Rough figures, taken from calculations and perturbed at random.

Going by approximate r2SCAN+rVV10 with HSE06 band edges, the valence band offset of PtSTe with respect to HfNI for monolayer HfNI stacked on monolayer PtSTe (remark: this method failed a lab check: barrier for holes) should be 0.39 eV.
The approximate r2SCAN+rVV10 with HSE06 band edges valence band offset of WS2 with respect to WSeS for monolayer WSeS stacked on monolayer WS2 (remark: this method failed a lab check: barrier for holes) is about -0.29 eV.
With approximate r2SCAN+rVV10 with HSE06 band edges, the valence band offset of WSi2N4 with respect to PtTeS for PtTeS on WSi2N4 (remark: unreliable, as it has next to no gap; this method failed a lab check: barrier for holes) is about 0.46 eV.
We report the approximate r2SCAN+rVV10 with HSE06 band edges valence band offset of MoSeS with respect to SnSe for SnSe on MoSeS (remark: this method failed a lab check: barrier for holes) as -1.6 eV.
In approximate r2SCAN+rVV10 with HSE06 band edges, the valence band offset of BiI3 with respect to phosphorene associated with phosphorene on BiI3 (remark: this method failed a lab check: barrier for holes) is -1.5 eV.
Result for monolayer Mo0.5W0.5Te2 stacked on monolayer PtTeSe (remark: this method failed a lab check: barrier for holes), approximate r2SCAN+rVV10 with HSE06 band edges level, valence band offset of PtTeSe with respect to Mo0.5W0.5Te2: 0.07 eV.
Approximate r2SCAN+rVV10 with HSE06 band edges predicts the valence band offset of MoSTe with respect to PtSSe for monolayer PtSSe stacked on monolayer MoSTe (remark: this method failed a lab check: barrier for holes) to be 1.25 eV.
For the valence band offset of ZrNBr with respect to PtS2 of monolayer PtS2 stacked on monolayer ZrNBr (remark: this method failed a lab check: barrier for holes), approximate r2SCAN+rVV10 with HSE06 band edges yields -0.21 eV.
Using approximate r2SCAN+rVV10 with HSE06 band edges, we find that the valence band offset of Mo0.75W0.25Se2 with respect to HfS2 for HfS2 on Mo0.75W0.25Se2 (remark: this method failed a lab check: barrier for holes) is 1.72 eV.
